| Formula | Symmetry | Method | Electron effective mass [electron masses] |
|---|---|---|---|
| Be2ZnSnSe3S | P1 | ML-r2SCAN | 0.47 |
| Li2N2Si | P-3m1 | ML-r2SCAN | 0.60 |
| LiBiTe2 | R-3m | ML-r2SCAN+rVV10 | 0.216 |
| As2F12Sr | P-4m2 | ML-r2SCAN+rVV10 | 0.90 |